AuSn₄ (010)/GdSb (100) interface
functional: ML-r2SCAN+rVV10
remark: this method failed a lab check
work of separation: 0.9 J m⁻²

amorphous Ni96Zn4 oxide
functional: ML-r2SCAN+rVV10
remark: a learned potential made the glass
Young's modulus E: 104 GPa

Cs₂Au₅In₈ (P3m1)
functional: ML-DFT-r2SCAN
predicted energy gap: 0.0 eV

LiCu₃O₂ (Ibam)
functional: ML-DFT-r2SCAN
average linear thermal expansion coefficient at 300 K: 10 ×10⁻⁶ K⁻¹

a-Te₄₈Se₄₁Si₁₁
functional: ML-DFT-HSE06
remark: a learned potential made the glass
predicted Eg excluding tail states: 1.6 eV

Zr₃P (Cmcm), (100) surface
functional: ML-DFT-r2SCAN
surface energy: 2.0 J m⁻²

Na₄Ca₃MgSb₄ (P1̄)
functional: ML-r2SCAN+rVV10
effective mass of electrons: 0.6 mₑ

NbTe₂ (201̄)/rhombohedral BaTiO₃ (112̄0) interface
functional: ML-r2SCAN+rVV10
remark: this method failed a lab check
work of separation: 0.3 J m⁻²

MgTl2TcBr6Cl6 (P63/m)
functional: ML-r2SCAN+rVV10
hole effective mass: 3 mₑ

LaY3As4O16 (P4/mmm)
functional: ML-DFT-r2SCAN
low-frequency dielectric constant: 11

Dy2ZnSiSnAu (P63/mmc)
functional: ML-DFT-r2SCAN
remark: 4f levels left out
predicted energy gap: 0.0 eV

YZr₃N₄ (Cmmm)
functional: ML-DFT-r2SCAN
shear modulus G: 160 GPa